# A fitted model's guesses for possibly hypothetical materials (not simulated directly)

Calculations on K3V(O2)4 in I-42m with ML-DFT-HSE06 yield an estimated band gap of 4.2 eV.